According to ML-r²SCAN+D4, without spin-orbit coupling, over all directions, PbLa2ZnS5 (space group I4/mcm) has a mean electron mass of 0.68 m_e. According to ML-r2SCAN, Rb₂Sr(SeO₃)₂ (space group R-3m, no. 166) has a mean electron mass of 2.08 m_e. According to ML-r²SCAN+U, MgCo₃Sb₂I₂O₁₆ (space group P2₁, no. 4) has a mean electron mass of 0.49 m_e. At the ML-r²SCAN+rVV10 level, Y2P4O13 (space group C2221) shows a mean electron mass of 0.57 m_e. At the ML-r²SCAN+rVV10 level, Cs₄HfTe₄ (cesium hafnium telluride) (space group I-42m, no. 121) shows a mean electron mass of 1.32 m_e. At the ML-r²SCAN+U level, Cr₂Cd₆IrF₁₈ (chromium cadmium iridium fluoride) (space group P-1, no. 2) shows a mean electron mass of 0.57 m_e. At the ML-r²SCAN+rVV10 level, C₆H₄BrHgNO₂ (space group C2/c, no. 15) shows a mean electron mass of 3.0 m_e. According to ML-r2SCAN, SrSiP₂ (space group P2₁2₁2₁, no. 19) has a mean electron mass of 0.55 m_e. According to ML-r²SCAN+U+rVV10, K₃PuScCo₂Br₆Cl₆ (space group P-31c, no. 163) has a mean electron mass of 32 m_e. According to ML-r²SCAN+rVV10, LiTlTcCl₆ (lithium thallium technetium chloride) (space group P-31c, no. 163) has a mean electron mass of 9.5 m_e. At the ML-r2SCAN level, Ba₂Na₃NpO₆ (barium sodium neptunium oxide) (space group P6₃/mmc, no. 194) shows a mean electron mass of 13.6 m_e. According to ML-r²SCAN+rVV10, Cs3ScBr6 (space group R-3c) has a mean electron mass of 12.8 m_e. According to ML-r²SCAN+U, Ba₂FeBi₂O₆ (barium iron bismuth oxide) (space group C2/m, no. 12) has a mean electron mass of 0.55 m_e. According to ML-r²SCAN+U, AgNiAsO₄ (space group R-3, no. 148) has a mean electron mass of 0.36 m_e. According to ML-r2SCAN, PdGa₈O₈ (palladium gallium oxide) (space group Fm-3m, no. 225) has a mean electron mass of 0.242 m_e. At the ML-r2SCAN level, ordered Cs₀.₅Rb₀.₅BiO₂ (space group C2, no. 5) shows a mean electron mass of 0.93 m_e.